Estimates from a network trained on simulations for materials that may not exist:

a VRh<sub>3</sub>/CdS (0001) Schottky contact was studied in ML-r2SCAN meta-GGA, where its specific interfacial energy equals 0.8 J/m2.
Within ML-r2SCAN meta-GGA, a BeAu/AlAs (110) Schottky contact is found to have a specific interfacial energy of 0.9 J/m2.